Surrogate-model predictions

beta-trisilicon tetranitride, interstitial Li neighboring P at the Si position
functional: estimated HSE06
remark: shallow levels aren't counted
(2−/0) CTL above the VBM: 4.36 eV